At the ML-r2SCAN+D3 level, amorphous SiAsTeSe (atomic ratio Si:As:Te:Se = 12:26:49:13) (remark: a learned potential made the glass) shows an energy of formation of 0.03 eV per atom. At the ML-r2SCAN meta-GGA level, amorphous As oxynitride with 23% N (remark: a learned potential made the glass) shows an energy of formation of -1.42 eV per atom. At the ML-r2SCAN meta-GGA level, amorphous La44Sb36Ta16Al4 oxynitride with 31% N (remark: a learned potential made the glass) shows an energy of formation of -2.27 eV per atom. According to ML-r2SCAN meta-GGA, amorphous Si–La–O (20.8 at.% Si, 15.1 at.% La and 64.2 at.% O) (remark: a learned potential made the glass) has an energy of formation of -3.29 eV per atom. At the ML-r2SCAN meta-GGA level, amorphous Si–Mg–La–O (28.4 at.% Si, 5.7 at.% Mg, 1.4 at.% La and 64.5 at.% O) (remark: a learned potential made the glass) shows an energy of formation of -2.94 eV per atom. According to ML-r2SCAN+D3, amorphous AsS (atomic ratio As:S = 27:73) (remark: a learned potential made the glass) has an energy of formation of 0.00 eV per atom. At the ML-r2SCAN+D3 level, amorphous GaAsTeSe (atomic ratio Ga:As:Te:Se = 16:21:45:18) (remark: a learned potential made the glass) shows an energy of formation of -0.10 eV per atom. At the ML-r2SCAN+D3 level, amorphous Sb23Ge27Te50 (remark: a learned potential made the glass) shows an energy of formation of 0.04 eV per atom. At the ML-r2SCAN meta-GGA level, amorphous Si–Mg–Y–O–N (23.9 at.% Si, 10.8 at.% Mg, 5.2 at.% Y, 47.5 at.% O and 12.6 at.% N) (remark: a learned potential made the glass) shows an energy of formation of -2.61 eV per atom. At the ML-r2SCAN meta-GGA level, amorphous Mg–Te–O–N (23.7 at.% Mg, 19.4 at.% Te, 45.5 at.% O and 11.4 at.% N) (remark: a learned potential made the glass) shows an energy of formation of -1.84 eV per atom. At the ML-r2SCAN meta-GGA level, amorphous As63Al29Sc8 oxynitride with 35% N (remark: a learned potential made the glass) shows an energy of formation of -1.77 eV per atom. At the ML-r2SCAN+D3 level, amorphous AsSbTeS (atomic ratio As:Sb:Te:S = 41:10:43:6) (remark: a learned potential made the glass) shows an energy of formation of 0.08 eV per atom. At the ML-r2SCAN meta-GGA level, amorphous Sr55Si22Al15Y8 oxide (remark: a learned potential made the glass) shows an energy of formation of -3.22 eV per atom. At the ML-r2SCAN+D3 level, amorphous GaSe$_3$ (remark: a learned potential made the glass) shows an energy of formation of -0.29 eV per atom. According to ML-r2SCAN meta-GGA, amorphous Al–Si–O–N (26.5 at.% Al, 12.5 at.% Si, 53.7 at.% O and 7.3 at.% N) (remark: a learned potential made the glass) has an energy of formation of -2.79 eV per atom. According to ML-r2SCAN meta-GGA, amorphous As75Y25 oxide (remark: a learned potential made the glass) has an energy of formation of -2.29 eV per atom. At the ML-r2SCAN meta-GGA level, amorphous Si95Y5 oxynitride with 40% N (remark: a learned potential made the glass) shows an energy of formation of -2.10 eV per atom. According to ML-r2SCAN+D3, amorphous GaAsTe (atomic ratio Ga:As:Te = 10:8:82) (remark: a learned potential made the glass) has an energy of formation of 0.02 eV per atom. According to ML-r2SCAN+D3, amorphous AlSbTe (atomic ratio Al:Sb:Te = 42:28:30) (remark: a learned potential made the glass) has an energy of formation of -0.37 eV per atom. According to ML-r2SCAN+D3, amorphous Ga11Sb22S46Se21 (remark: a learned potential made the glass) has an energy of formation of -0.26 eV per atom. According to ML-r2SCAN meta-GGA, amorphous Si–Al–O–N (32.6 at.% Si, 2.5 at.% Al, 57.2 at.% O and 7.8 at.% N) (remark: a learned potential made the glass) has an energy of formation of -2.64 eV per atom. At the ML-r2SCAN meta-GGA level, amorphous Si57La32Ta11 oxynitride with 39% N (remark: a learned potential made the glass) shows an energy of formation of -2.43 eV per atom. At the ML-r2SCAN meta-GGA level, amorphous Si–La–O (18.8 at.% Si, 17.4 at.% La and 63.8 at.% O) (remark: a learned potential made the glass) shows an energy of formation of -3.35 eV per atom. At the ML-r2SCAN+D3 level, amorphous GeSiTeSe (atomic ratio Ge:Si:Te:Se = 39:12:8:41) (remark: a learned potential made the glass) shows an energy of formation of -0.11 eV per atom.